Estimates for ideal, clean interfaces

orthorhombic GeAsSe (001) with a C49 ZrSi2 (010) overlayer / ML-r2SCAN+rVV10 (remark: this method failed a lab check: work of separation) / work of separation: 2.14 J/m²
hexagonal La (0001) with an α-Ta (111) overlayer / ML-r2SCAN+rVV10 / work of separation: 3.06 J/m²
cubic AlAs (110) with a hexagonal PtSb (10-10) overlayer / ML-r2SCAN+rVV10 (remark: this method failed a lab check: work of separation) / work of separation: 1.35 J/m²
tetragonal SrTiN2 (001) with an α-Ti3AlC2 (0001) overlayer / ML-r2SCAN+rVV10 (remark: this method failed a lab check: work of separation) / work of separation: 1.23 J/m²
cubic CoSi (110) with a cubic YZn (110) overlayer / ML-r2SCAN+rVV10 / work of separation: 2.99 J/m²
tetragonal Si3Ge (112) [diamond structure (110)] with a monoclinic La2Si2O7 (011) overlayer / ML-r2SCAN+rVV10 / work of separation: 1.01 J/m²
Cmcm ZrSi2(010) on P-3m1 Co2AlSi2(01-11) / ML-r2SCAN+rVV10 / work of separation: 3.18 J/m²
HfSi2 (101) covered by Au (111) / ML-r2SCAN+rVV10 (remark: this method has passed no lab check, and failed one on pairs that react) / work of separation: 2.5 J/m²
tetragonal Zr2Si (001) with a monoclinic TaS3 (10-2) overlayer / ML-r2SCAN+rVV10 / work of separation: 3.08 J/m²
Cmcm CaAg(010) on Cmcm VB(001) / ML-r2SCAN+rVV10 / work of separation: 2.23 J/m²
I41/amd Sn(100) on Pnnm Bi2O2S(011) / ML-r2SCAN+rVV10 (remark: this method failed a lab check: work of separation) / work of separation: 0.56 J/m²
cubic ThN (100) with a hexagonal LaZn5 (10-10) overlayer / ML-r2SCAN+rVV10 / work of separation: 1.88 J/m²
face-centered cubic Ni (111) with a cubic ScPt3 (111) overlayer / ML-r2SCAN+rVV10 / work of separation: 3.92 J/m²
trigonal MgI2 (0001) with a tetragonal CuBSe2 (110) overlayer / ML-r2SCAN+rVV10 / work of separation: 0.19 J/m²
hexagonal NbAu2 (10-11) with a cubic ScSb (100) overlayer / ML-r2SCAN+rVV10 / work of separation: 2.06 J/m²
Au(111) on PdSi(011) (MnP structure) / ML-r2SCAN+rVV10 (remark: this method has passed no lab check, and failed one on pairs that react) / work of separation: 2.41 J/m²
R-3c InF3(01-12) on Pnma Ca2Ge(001) / ML-r2SCAN+rVV10 / work of separation: 2.21 J/m²
orthorhombic V3B4 (112) with a hexagonal NdGa2 (10-11) overlayer / ML-r2SCAN+rVV10 / work of separation: 2.75 J/m²
rhombohedral BaNiF6 (11-20) with a t-ZrO2 (101) overlayer / ML-r2SCAN+rVV10 / work of separation: 0.76 J/m²
orthorhombic Sr2Si (100) with a face-centered cubic Ni (110) overlayer / ML-r2SCAN+rVV10 (remark: this method failed a lab check: work of separation) / work of separation: 2.33 J/m²
I41/amd TiO2(101) on P63/mmc LiNbO2(0001) / ML-r2SCAN+rVV10 / work of separation: 1.14 J/m²
hexagonal ScB2 (11-20) with a CsCl-type YAg (100) overlayer / ML-r2SCAN+rVV10 / work of separation: 3.33 J/m²
body-centered cubic Li (100) with a cubic Nb3Al2C (100) overlayer / ML-r2SCAN+rVV10 / work of separation: 2.23 J/m²
tetragonal Nb5Te4 (110) with a hexagonal MgB2 (10-11) overlayer / ML-r2SCAN+rVV10 / work of separation: 1.1 J/m²
cubic Co2MnSi (211) with a cubic ScPt (111) overlayer / ML-r2SCAN+rVV10 / work of separation: 3.58 J/m²
cubic MgAg (110) with a tetragonal Hf3Si2 (100) overlayer / ML-r2SCAN+rVV10 / work of separation: 2.36 J/m²
Fm-3m Ag(100) on I-42d CuGaSe2(103) / ML-r2SCAN+rVV10 (remark: this method failed a lab check: work of separation) / work of separation: 1.12 J/m²
monoclinic NbTe2 (20-1) with a monoclinic Ir4Si5 (10-1) overlayer / ML-r2SCAN+rVV10 / work of separation: 1.08 J/m²
monoclinic GeS2 (001) with a wurtzite CuI (10-10) overlayer / ML-r2SCAN+rVV10 / work of separation: 0.16 J/m²
TiSi2 (001) [Fddd] with a cubic SrPd2 (111) overlayer / ML-r2SCAN+rVV10 / work of separation: 2.31 J/m²
P-3m1 Mg3Sb2(10-11) on P212121 BaSiO3(001) / ML-r2SCAN+rVV10 / work of separation: 0.88 J/m²
monoclinic Zn2V2O7 (110) with a rhombohedral InF3 (10-14) overlayer / ML-r2SCAN+rVV10 / work of separation: 1.25 J/m²